Properties predicted by machine learning for real and hypothetical materials (not simulated directly):

## amorphous Ge0.82Mg0.14Zr0.04O1.2N0.44
ML-r2SCAN with HSE06's shift results
remark: a learned potential made the glass; this method failed a lab check
estimated Tauc optical gap: 3.66 eV

## amorphous La44Zr39Al17 oxide
ML-r2SCAN with HSE06's shift results
remark: a learned potential made the glass; this method failed a lab check
estimated Tauc optical gap: 5.33 eV

## amorphous Sb29Si12Te33Se26
ML-r2SCAN with HSE06's shift results
remark: a learned potential made the glass; this method failed a lab check
estimated Tauc optical gap: 1.07 eV

## amorphous Ge70Pb14Ta12La4 oxide
ML-r2SCAN with HSE06's shift results
remark: a learned potential made the glass; this method failed a lab check
estimated Tauc optical gap: 4.58 eV